Surrogate-model predictions

| formula | symmetry | case | theory | remark | result |
|---|---|---|---|---|---|
| c-In2O3 | - | C on In's site next to interstitial O | surrogate HSE06 | shallow levels aren't counted | ε(+3/+2) above the valence band maximum 0.51 eV |
| zinc-blende GaAs | F-43m | extra C atom between lattice sites and the Be-on-Ga substitution side by side | ML-HSE06 | shallow levels aren't counted | +1/0 level, VBM-referenced 0.46 eV |